Estimates, from a fitted model

ML-estimated Debye temperature [kelvins]
Fe₂.₉₂Si₀.₉₇Ge₀.₀₅Te₂ 230
InNi₂Pr₂ 230
Li2HgPb 150
BiNiTeO 180
Nb₈K₄GeP₄O₃₄ 430
FeNbS2 350
SrPdP₀.₁Ge₂.₉ 270
Sr₀.₉₈₅Ba₀.₀₀₇P₀.₂₅V₀.₇₅O₂.₉₁ 490
CoGa₅Zr 370
Ba2MgSb2 190
B₅H₆Br₂N₂ 280
SeCuAs2 250
Al₂PrAs₂ 300
NbTiTaP₃ 510
Mn₀.₁₁Fe₀.₈₉Pd 330
SbPmPt₄ 230
Cu₂CaP₂ 360
Ca₀.₂₉Sr₀.₇₁Pd₃P 230
ZrSm₃Sb₅ 240
BiNiK 150
Pb₄Zr₁₅ 220
Dy3Mg0.5SiO0.14S6.86 310
BaMn₁.₉₅Co₀.₀₅As₂ 250
BaH₄Ge₁₂ 260